Estimated by a model fitted to DFT

compound & theory & remark & work of separation W_sep [J m-2] \\
\hline
orthorhombic TiSi(001)/cubic SrTl(110) interface & ML-r2SCAN+rVV10 & - & 1.56 \\
cubic Ba₃SnO(100)/hexagonal NiSb(101̄0) interface & ML-r2SCAN+rVV10 & - & 1.55 \\
orthorhombic Ru₂Si(001)/orthorhombic V₂MoO₈(010) interface & ML-r2SCAN+rVV10 & this method failed a lab check: work of separation & 2.34 \\
hexagonal MoTe₂(0001)/rhombohedral CsGeI₃(112̄0) interface & ML-r2SCAN+rVV10 & - & 0.16 \\
hexagonal AlB₂(101̄2)/cubic GaSb(110) interface & ML-r2SCAN+rVV10 & this method failed a lab check: work of separation & 1.25 \\
trigonal PtS₂(0001)/orthorhombic CaSO₄(100) interface & ML-r2SCAN+rVV10 & - & 0.27 \\
hexagonal C(0001)/fcc Au(110) interface & ML-r2SCAN+rVV10 & - & 0.51 \\
hexagonal Zr(0001)/rhombohedral Ti₂O₃(0001) interface & ML-r2SCAN+rVV10 & - & 2.46 \\
Pnma NiSi(001) on R-3m As(0001) & ML-r2SCAN+rVV10 & - & 1.38 \\
orthorhombic HfSi₂(010)/tetragonal Pd₄S(001) interface & ML-r2SCAN+rVV10 & - & 5.02 \\
hexagonal YGa₂(0001)/tetragonal NbAs(001) interface & ML-r2SCAN+rVV10 & - & 3.44 \\
tetragonal CaO₂(001)/monoclinic ZrO₂(111̄) interface & ML-r2SCAN+rVV10 & - & 0.9 \\